ML estimates for real and hypothetical materials (not first-principles results):

InO3V (#71) by ML-r2SCAN+rVV10 => estimated band gap 0.57 eV
CaLaPdPt (#38) by ML-r²SCAN => free-carrier plasma frequency 4.16 eV
SrSnO3/KTaO3 on LaScO3(001) by an ML model of a dielectric-dependent hybrid with spin–orbit coupling (remark: this method failed a lab check) => VBO (SrSnO3 relative to KTaO3) -0.50 eV
PtIn2/O-terminated diamond(001) stack by ML-r2SCAN with HSE06 band edges (remark: this method failed a lab check) => barrier height Φ_Bn 3.28 eV
ZrO2-terminated cubic perovskite-structured BaZrO3(001)/Zr(0001) interface by ML-r2SCAN+rVV10 (remark: this method failed a lab check) => separation work 1.88 J/m2
CaTiO3/CaSn0.5Ge0.5O3 on SrTiO3(001) by an ML model of a dielectric-dependent hybrid with spin–orbit coupling (remark: this method failed a lab check) => CBO (CaSn0.5Ge0.5O3 relative to CaTiO3) 0.17 eV
Tl3AsSe3 (R3m), (11-20) surface by ML-r2SCAN+rVV10 => surface energy per unit area 0.34 J/m2
CsS4SiY (#4) by ML-r2SCAN+rVV10 => estimated band gap 3.24 eV
Au4Ga4Pb15S14Se9 (#87) by an ML model of an optimally tuned hybrid with spin-orbit coupling => estimated band gap 0.98 eV
KTaO3/PbHf0.25Ti0.75O3 grown on BaZr0.25Ge0.75O3(001) by an ML model of a dielectric-dependent hybrid with spin–orbit coupling (remark: this method failed a lab check) => CBO (PbHf0.25Ti0.75O3 relative to KTaO3) -0.20 eV
Mn4S10Sc3Zn (#70), V_{S} by ML-HSE06 (remark: further charges may be stable) => (1+/0) donor level above the valence band 1.16 eV
Ca3CuZn8 (R3m) by ML-r²SCAN => bulk modulus 62 GPa
amorphous Si64Al29Ti7 oxynitride with 37% N by ML-HSE06 (remark: a learned potential made the glass) => estimated E_g including tail states 3.31 eV
Si-Mg-Y-Al-O-N glass (cation ratio Si:Mg:Y:Al = 72:12:8:8, N/(N+O) = 0.2) by ML-r2SCAN with HSE06's shift (remark: a learned potential made the glass; this method failed a lab check) => estimated Tauc optical gap 5.55 eV
BaTi2Cu3O8 (P-4m2) by ML-HSE06 => estimated band gap 3.01 eV
1L MoTe2 supported on Zr(10-10) by ML-r2SCAN+rVV10 with HSE06 band edges (remark: this method failed a lab check) => barrier height Φ_Bn 0.71 eV